Estimates for ideal, clean interfaces

ML-predicted r2SCAN+rVV10 run on Fm-3m TiN(100) on Pm-3m YMg(110) finished: W_sep = 1.85 J m⁻²
ML-predicted r2SCAN+rVV10 run on film of WSi2(001) on MnIr(112) finished: W_sep = 4.11 J m⁻²
ML-predicted r2SCAN+rVV10 run on film of PdCoO2(0001) on TiCoSb(100) (remark: this method failed a lab check: work of separation) finished: W_sep = 3.76 J m⁻²
ML-predicted r2SCAN+rVV10 run on film of Hf2S(0001) on ScGe(111) finished: W_sep = 2.86 J m⁻²
ML-predicted r2SCAN+rVV10 run on film of YbSi2(10-11) on bcc W(111) finished: W_sep = 3.78 J m⁻²
ML-predicted r2SCAN+rVV10 run on film of Co(0001) on Ta2Si(101) (remark: this method has passed no lab check, and failed one on pairs that react) finished: W_sep = 4.16 J m⁻²
ML-predicted r2SCAN+rVV10 run on film of TiTe2(0001) on HoRh(111) finished: W_sep = 1.6 J m⁻²
ML-predicted r2SCAN+rVV10 run on film of SrY2O4(100) on NaLuS2(0001) finished: W_sep = 0.85 J m⁻²
ML-predicted r2SCAN+rVV10 run on film of fcc Co(110) on ScNi2(100) finished: W_sep = 4.17 J m⁻²
ML-predicted r2SCAN+rVV10 run on film of NbO(100) on TiTc(100) finished: W_sep = 6.96 J m⁻²
ML-predicted r2SCAN+rVV10 run on film of MgF2(110) on Ca3SiO(100) finished: W_sep = 0.92 J m⁻²
ML-predicted r2SCAN+rVV10 run on I-42m Cu2ZnGeS4(110) on Fm-3m Cs2PbCl6(110) finished: W_sep = 0.26 J m⁻²
ML-predicted r2SCAN+rVV10 run on film of Re(0001) on NiSi2(111) finished: W_sep = 3.98 J m⁻²
ML-predicted r2SCAN+rVV10 run on film of ThN(100) on Hf3Si2(100) finished: W_sep = 2.99 J m⁻²
ML-predicted r2SCAN+rVV10 run on film of Ga4GeO8(001) on SrS(100) finished: W_sep = 0.9 J m⁻²
ML-predicted r2SCAN+rVV10 run on film of Cu2MgSiSe4(110) on MgSiN2(100) finished: W_sep = 0.88 J m⁻²
ML-predicted r2SCAN+rVV10 run on film of ZrB2(11-20) on FeNi3(100) finished: W_sep = 4.1 J m⁻²
ML-predicted r2SCAN+rVV10 run on film of LaMg(110) on LaTaO4(001) (remark: this method failed a lab check: work of separation) finished: W_sep = 1.58 J m⁻²
ML-predicted r2SCAN+rVV10 run on film of Y5Ge3(0001) on V(111) finished: W_sep = 2.87 J m⁻²
ML-predicted r2SCAN+rVV10 run on film of YGa2(0001) on Al(100) finished: W_sep = 2.39 J m⁻²
ML-predicted r2SCAN+rVV10 run on film of SrMg(110) on Ni3Si(111) finished: W_sep = 2.37 J m⁻²
ML-predicted r2SCAN+rVV10 run on film of NiAl(110) on BaWO4(001) (remark: this method failed a lab check: a work of adhesion's change between two substrates) finished: W_sep = 0.58 J m⁻²
ML-predicted r2SCAN+rVV10 run on film of FePd(001) on Nb3Si2(111) finished: W_sep = 4.62 J m⁻²
ML-predicted r2SCAN+rVV10 run on film of V3Sb(100) on Fe2B(001) finished: W_sep = 4.92 J m⁻²